Surrogate-model predictions

tetragonal Ta5Si3(211)/tetragonal CoPt(100) by ML-r2SCAN+rVV10 → ideal work of separation (W_sep) 4.78 J/m2
B-ended ReB2(0001)–Ru(0001) interface by ML-r2SCAN+rVV10 (remark: this method has passed no lab check, and failed one on pairs that react) → separation work 3.98 J/m2
Fm-3m Pd(100) on C2/c NdB3O6(10-1) by ML-r2SCAN+rVV10 (remark: this method failed a lab check: work of separation) → ideal work of separation (W_sep) 0.89 J/m2
LiYF4(101)–Rh(001) interface by ML-r2SCAN+rVV10 (remark: this method failed a lab check: a work of adhesion's change between two substrates) → separation work 0.63 J/m2
hexagonal Hf5Si3(10-10)/monoclinic Zn2V2O7(021) by ML-r2SCAN+rVV10 (remark: this method failed a lab check: work of separation) → ideal work of separation (W_sep) 3.56 J/m2
hexagonal Os(0001)/hexagonal C(0001) by ML-r2SCAN+rVV10 → ideal work of separation (W_sep) 0.65 J/m2
cubic NbRh3(111)/tetragonal SmSF(001) by ML-r2SCAN+rVV10 (remark: this method failed a lab check: work of separation) → ideal work of separation (W_sep) 2.05 J/m2
rhombohedral MgPSe3(0001)/tetragonal FeF2(001) by ML-r2SCAN+rVV10 → ideal work of separation (W_sep) 0.43 J/m2
P63/mmc Pm(0001) on Fm-3m Rh(111) by ML-r2SCAN+rVV10 → ideal work of separation (W_sep) 4.35 J/m2
ReB2(10−10)–Cu(111) interface by ML-r2SCAN+rVV10 (remark: this method has passed no lab check, and failed one on pairs that react) → separation work 3.94 J/m2
tetragonal PbBrF(001)/cubic Si(110) by ML-r2SCAN+rVV10 → ideal work of separation (W_sep) 0.38 J/m2
P21/m Ta2Se3(10-1) on P2/c MgWO4(010) by ML-r2SCAN+rVV10 (remark: this method failed a lab check: work of separation) → ideal work of separation (W_sep) 0.44 J/m2